Estimates only: a machine-learned model predicted what each named method would give, and no value below is a calculation or measurement. Some random noise has been added.

With ML-HSE06, the binding energy (energy released when two neutral defects form a neutral pair) for Ga on the Zr sublattice directly beside substitutional C on the Zr site in HfZrO4 (Pc) is about -0.1 eV.
Result for the La(001)/A-type sesquioxide-type La2O3(0001) interface after the addition of Mn at a coverage of 1 ML (remark: this method failed a lab check: a work of adhesion's change between two substrates), ML-r2SCAN+rVV10 level, work of separation after relaxation: about 0.93 J/m².
The ML-r2SCAN segregation energy (negative when the best interface site is more stable than a site inside the semiconductor) for the amorphous Y0.9Hf0.1O1.55/SiGe3(001) heterointerface hosting a single Ta interstitial (remark: an idealized interface; a learned potential made the glass) is -4.1 eV.
In this work, the neutral-interstitial binding energy for the vacancy-centred Te3V cluster in germanium with W at an interstitial site attached at the ML-HSE06 level is about 1.4 eV.
For Nb(110) bonded to rutile-type SnO2(100) with F at 8.8 atoms per nm² in between (remark: not checked against measurements), the work of separation (relaxed separated slabs minus the joined interface, per unit area, with the impurity on its preferred side) at the ML-r2SCAN level of theory is 2.69 J/m².
The ML-HSE06 data give the binding energy (cost of moving the two defects far apart, all species neutral) for Sn on the Ge sublattice immediately neighbouring As substituting for Si in SiGe (F-43m) as 0.4 eV.
Our ML-HSE06 estimate of the binding energy (energy released when two neutral defects form a neutral pair) for monolayer MoTe2 containing Hf at a site normally held by Te and the Mo vacancy as nearest neighbours is about 2.9 eV.
The neutral-pair binding energy obtained with ML-HSE06 for the nearest-neighbour configuration of substitutional Sn on the Ge site and a single Hf interstitial in SiGe (F-43m) is 0.74 eV.
For the Cr(110)/Si2N2O(010) (sinoite structure) stack with 0.86 ML of Si between the layers (remark: this method failed its lab check), we find the ML-r2SCAN+rVV10 work of separation to be 2.18 J/m².
The ML-r2SCAN+rVV10 data give the work of separation (relaxed separated slabs minus the joined interface, per unit area, with the impurity on its preferred side) for W(110)/aluminium diboride-type ScB2(10-11) with Cr at a dose of 7.2e14 cm^-2 between film and substrate (remark: this method has passed no lab check, and failed one on pairs that react) as 4.15 J/m2.
Within the ML-r2SCAN+rVV10 approximation, the interfacial work of separation for Pd(111) in contact with corundum-type In2O3(11-20) across an interface containing 7.6 atoms of B per square nanometre (remark: this method failed a lab check: a work of adhesion's change between two substrates) takes the value 2.24 J/m2.
For the impurity-modified work of separation of the Sn(100)/tungsten carbide-type TaN(10-10) interface after the addition of B at 3/4 monolayer coverage (remark: not checked against measurements), ML-r2SCAN yields about 1.1 J/m2.
Estimated pair binding strength (energy by which the neutral pair lies below its separate neutral constituents) for a complex of one Al atom in an interstitial position and Cl substituting for N at nearest-neighbour separation in cubic BN (ML-HSE06): -0.4 eV.
At the ML-HSE06 level, the binding energy (neutral pair relative to its separate neutral parts, positive if bound) for the nearest-neighbour pair of substitutional N on the O site and the F_O substitutional defect in wurtzite BeO is 5.68 eV.
Modelling Pd(111) bonded to polar orthorhombic hafnia-type ZrO2(210) with 3.4e14 H atoms per square centimetre in between (remark: not checked against measurements) with ML-r2SCAN, one finds that the work of separation is 1.1 J/m².
For the interfacial dopant segregation energy for the Al_i defect at the Si(110) face beneath a layer of Be (remark: an idealized interface), the ML-r2SCAN value is -1.6 eV.
For CoSi2(110) (fluorite structure) covered first with an amount of H equivalent to 3/4 ML and then with Sb(0001) (remark: this method has passed no lab check, and failed one on pairs that react), the ML-r2SCAN+rVV10 work of adhesion (energy per area to part the interface into relaxed surfaces, leaving the impurity where the energy is lower) is about 0.98 J/m2.
